Surrogate-model predictions

cubic Y2O3 (space group Ia-3), nearest-neighbor pair of a H interstitial and Sr at an Y site by estimated HSE06 (remark: shallow levels aren't counted) -> (+1/0) level measured from the valence band maximum 0.34 eV
monoclinic ZrO2, P occupying one O site and Si occupying one Zr site side by side by ML-HSE06 (remark: shallow levels aren't counted) -> ε(+5/+3) above the valence band maximum 2.18 eV
beta-SiC, Au at a site normally held by C directly beside Re on the Si sublattice by ML-estimated HSE06 (remark: shallow levels aren't counted) -> 0/-1 level relative to the VBM 1.78 eV
w-AlN, Cl on N's site next to Si on Al's site by estimated HSE06 (remark: shallow levels aren't counted) -> ε(0/-1) above the valence band maximum 5.44 eV